Surrogate-model predictions

crystal & method & work of separation [J/m²] \\
\hline
orthorhombic V$_{6}$Si$_{5}$(011)/D03 LaMg$_{3}$(110) stack & ML-predicted r²SCAN+rVV10 & 2.36 \\